Machine-learning estimates, not calculations

At the ML-hybrid DFT (HSE06) level, C on Hf's site next to F on O's site in HfO2 (Pca21) shows a binding energy (positive if they attract) (C_Hf(0) + F_O(+1) → C_Hf–F_O(+1)) of 0.87 eV.